# Machine-learning estimates for known or invented materials (not simulated directly)

formula; symmetry; case; method; remark; result
thallium indium rhodium oxide (TlIn2Rh9O18); Fmm2; (100)-oriented surface; ML-RPBE; -; adsorption energy of Cl by RPBE -0.48 eV
hexagonal Lu(0001)/trigonal Te(10-10); -; -; ML-r2SCAN+rVV10; this method failed a lab check; work of separation 3.06 J/m²
Zr3Ti2Te3Se2S3O2; P4_2; -; ML-r2SCAN; without LO-TO splitting; highest zone-center phonon 556 cm⁻¹
zirconium titanium tin oxide (ZrTi2Sn3O12); Cmce; missing O atom (VO), at the chemical potential limit most favorable to the defect; ML-r2SCAN with HSE06 band edges; further charges may be stable; formation energy with Fermi level in mid gap 0.13 eV
BaTeSe; Cc; -; ML-r2SCAN; -; static dielectric constant 17.1
In4(O2)F10; P-1; (010)-oriented surface; ML-r2SCAN+rVV10; -; ionization energy 7.59 eV
amorphous Si55Mg42Ti3 oxide; -; -; ML-r2SCAN; a learned potential made the glass; formation energy -2.93 eV/atom
a-Ta0.9Sc0.1O2.4/SiGe insulator-semiconductor interface; -; -; ML-r2SCAN with hybrid band edges; "a learned potential made the glass; this method failed a lab check"; electron barrier 1.04 eV
CsCdGePSe2; Cmcm; -; ML-r2SCAN+rVV10; -; bulk modulus 26.6 GPa
LaAs2 (lanthanum diarsenide); Cc; Ge substituting for As (GeAs), at the chemical potential limit most favorable to the defect; ML-r2SCAN with HSE06 band edges; further charges may be stable; formation energy with Fermi level in mid gap 0.90 eV
Fe2Si2O7; P-1; (010)-oriented surface, from the bulk band edges; ML-HSE06; -; ionization energy 8.40 eV
β-Ga2O3(001) contacted by NbAu2; -; -; ML-r2SCAN; -; interface energy 0.43 J/m²
melt-quenched amorphous Se-Sb-As (25 at.% Sb and 21 at.% As, balance Se); -; -; ML-r2SCAN+D3; a learned potential made the glass; formation energy -0.09 eV/atom
a-Hf0.6Pr0.4O1.31N0.33/GaN insulator-semiconductor interface; -; -; ML-r2SCAN with hybrid band edges; "a learned potential made the glass; this method failed a lab check; 4f levels left out"; electron barrier 1.39 eV
Cs2IrBr4Cl2; I4/mmm; -; ML-r2SCAN+rVV10; -; predicted band gap 0.04 eV
TaCoNi2; P4/mmm; -; ML-r2SCAN; -; predicted band gap 0.00 eV
GaP(110) contacted by TiRe; -; -; ML-r2SCAN with HSE06 band edges; this method failed a lab check; electron barrier 1.07 eV
monoclinic PaOBr3(001)/orthorhombic CdP2(100) heterointerface; -; -; ML-r2SCAN+rVV10 with HSE06 band edges; -; valence offset (film less substrate) -2.15 eV
β-Ga2O3(010) contacted by LaTe; -; -; ML-r2SCAN; -; interface energy -1.07 J/m²
amorphous Si45Al37Sc18 oxynitride with 23% N; -; -; ML-HSE06; a learned potential made the glass; predicted gap with tail states 4.39 eV
silver titanium molybdenum oxide (AgTiMoO6); I-4; (110)-oriented surface; ML-r2SCAN+rVV10; -; surface energy 0.67 J/m²
Ca2ScPt2Ga3 intermetallic; Cm; -; ML-r2SCAN; -; predicted band gap 0.00 eV
LaXeOF5; Pmn21; interstitial O; ML-r2SCAN with HSE06 band edges; further charges may be stable; transition level above valence band (0/-1) 2.55 eV
YP5O14 (yttrium pentaphosphate); C2/c; N substituting for O (NO); ML-r2SCAN with HSE06 band edges; further charges may be stable; transition level above valence band (0/-1) 2.16 eV